Estimates only: a machine-learned model predicted what each named method would give, and no value below is a calculation or measurement. Some random noise has been added.

[ML-HSE06] The pair binding energy for a defect pair in germanium with the Nb-on-Ge substitution next to the Pd_Ge substitutional defect (remark: all defects neutral) is 1.4 eV.
Question: For a pair of adjacent defects in silicon comprising La on a host lattice site and a substitutional Sr atom, what is the neutral binding energy (referenced to the two isolated neutral defects, positive if pairing is favoured) in ML-HSE06? Answer: 1.70 eV.
According to ML-HSE06, the pair binding energy (energy of the isolated neutral defects minus that of the neutral pair) for substitutional Ag on the Si site directly beside S at a site normally held by Si in SiGe (F-43m) equals 1.3 eV.
The entry for the Ta_Ge substitutional defect and Se on a host lattice site on neighbouring sites in Ge (Fd-3m) records the ML-HSE06 pair stabilization energy (energy saved by combining two neutral defects into a neutral complex) as about 1.41 eV.
Within ML-HSE06, the binding energy for one In atom in place of a host Ge atom adjacent to In at a site normally held by Ge in SiGe, ordered as zinc blende (the real alloy is random) (remark: all defects neutral) comes to 0.5 eV.
Question: For Ga substituting for Ge as a nearest neighbour of the W-on-Ge substitution in SiGe, ordered as zinc blende (the real alloy is random) (remark: all defects neutral), what is the defect-pair binding energy in ML-HSE06? Answer: about 0.7 eV.
At the ML-HSE06 level, the complex binding energy (sum of the two neutral formation energies minus that of the neutral pair) for Ta at a site normally held by Si adjacent to one Al atom in place of a host Ge atom in SiGe (F-43m) is 0.6 eV.
For Ti at an interstitial site bound to a cluster of one C substituted next to a vacancy in germanium, the neutral-interstitial binding energy at the ML-HSE06 level of theory is 4.1 eV.
Note that the ML-HSE06 interstitial detachment energy (cost of moving the added interstitial far from the cluster, all species neutral) for a cluster of four Ge substituted next to a vacancy in Si after capturing one F atom in an interstitial position is 2.19 eV.
Property: interstitial binding energy (relative to the existing neutral cluster and a distant neutral interstitial, positive if bound); system: interstitial W attached to a monovacancy with one N substituted in its first shell in silicon; ML-HSE06 value: 3.36 eV.
In this work, the binding energy for a defect pair in silicon with one Sc atom in place of a host Si atom next to one Zn atom in place of a host Si atom (remark: all defects neutral) at the ML-HSE06 level is 1.38 eV.
In the case of the vacancy-centred SnSiV cluster in Ge, the overall cluster binding energy (all species neutral, positive when more stable than the fully separated parts) from ML-HSE06 is about 0.87 eV.
Our ML-HSE06 estimate of the interstitial trapping energy for one N atom in an interstitial position attached to the dopant-decorated vacancy SnV in Ge (remark: all defects neutral) is 2.9 eV.
The entry for the first-neighbour pair formed by W substituting for Ge and one Fe atom in an interstitial position in Ge (Fd-3m) records the ML-HSE06 binding energy (separated minus paired, all defects neutral) as about 1.8 eV.
The ML-HSE06 result for the attachment energy (one extra neutral interstitial joining a neutral cluster, positive if bound) of the F interstitial attached to a vacancy whose nearest neighbours include two Sb in germanium is 1.7 eV.
